Estimated by a model fitted to DFT

crystal	method	remark	interfacial work of separation [J/m2]
P-6m2 MoC(10-10) on Fm-3m HfN(100)	ML-r²SCAN+rVV10	-	3.7
hexagonal Mg (10-11)/fcc Pt (110)	ML-r²SCAN+rVV10	-	4.3
tetragonal Nb4O5 (201)/hexagonal Pd2Si (0001)	ML-r²SCAN+rVV10	-	2.1
P63/mcm Zr5Si3(0001) on F-43m GaAs(111)B	ML-r²SCAN+rVV10	this method failed a lab check: work of separation	2.8
Im-3m Mo(110) on P63/mmc Ti(10-10)	ML-r²SCAN+rVV10	-	5.5
Fm-3m PbTe(110) on P-4m2 InGaP2(112) [zincblende (110)]	ML-r²SCAN+rVV10	-	0.5
cubic LaMg2 (111)/tetragonal TiAl3 (112)	ML-r²SCAN+rVV10	-	2.1
hexagonal MoC (10-10)/cubic SrHg (111)	ML-r²SCAN+rVV10	-	2
hexagonal Pm (0001)/rhombohedral Sb2Te2Se (0001)	ML-r²SCAN+rVV10	this method failed a lab check: work of separation	1.8
rhombohedral HgIn (10-14)/orthorhombic PdGe (011)	ML-r²SCAN+rVV10	-	1.6
Fddd Ag2SO4(011) on Pm-3m CsPbF3(110)	ML-r²SCAN+rVV10	-	0.5
I4/mmm HfH2(101) on Cmcm InPO4(001)	ML-r²SCAN+rVV10	this method failed a lab check: work of separation	2.1
I-4 BAsO4(100) on I-42d ZnGeAs2(110)	ML-r²SCAN+rVV10	-	0.3
cubic CoAl (110)/tetragonal TiAl (110)	ML-r²SCAN+rVV10	-	3.7
orthorhombic Y3Ge5 (010)/monoclinic HfSe3 (001)	ML-r²SCAN+rVV10	this method failed a lab check: work of separation	0.9
tetragonal Mo5Si3 (100)/D022 NbGa3 (101)	ML-r²SCAN+rVV10	-	3.7
Fm-3m CoSi2(111) on P63mc PbI2(0001)	ML-r²SCAN+rVV10	this method failed a lab check: work of separation	0.3
Ga (010) in contact with TiSi2 (111) (C54 type)	ML-r²SCAN+rVV10	this method has passed no lab check, and failed one on pairs that react	1.6
trigonal IrGe4 (10-10)/monoclinic HfTe3 (001)	ML-r²SCAN+rVV10	-	0.9
P-62m Pt2Ge(10-10) on P63/mmc Cd(0001)	ML-r²SCAN+rVV10	-	2.1
hexagonal Mg (10-11)/trigonal Sm2O2Se (01-11)	ML-r²SCAN+rVV10	this method failed a lab check: work of separation	1.2
tetragonal HfH2 (101)/monoclinic BiSe2 (100)	ML-r²SCAN+rVV10	this method failed a lab check: work of separation	1.8
hexagonal NbSe2 (0001)/orthorhombic CaH2 (001)	ML-r²SCAN+rVV10	this method failed a lab check: work of separation	0.8
cubic HfRu (111)/fluorite-type HgF2 (111)	ML-r²SCAN+rVV10	this method failed a lab check: work of separation	3.6